Estimates, from a fitted model

ML-estimated band gap [electron-volts]
tetragonal CuInS<sub>0.9</sub>Se<sub>1.1</sub> (I-42d, no. 122) | 1.17
trigonal Sn<sub>0.9</sub>Cu<sub>0.1</sub>S<sub>2</sub> (P-3m1, no. 164) | 1.57
Ba<sub>2</sub>SiTe<sub>2</sub>O<sub>2</sub> | 2.36
HgSe<sub>3</sub> | 1.53
Li2La2KSbAs2 | 0.87
Li<sub>0.5</sub>Zn<sub>0.9</sub>Ge<sub>1.5</sub>Ga<sub>0.1</sub>N<sub>3</sub> | 3.30
Cs<sub>2</sub>CuCl<sub>1.75</sub>Br<sub>2.25</sub> | 1.90
K<sub>2</sub>LaF<sub>5</sub> | 9.31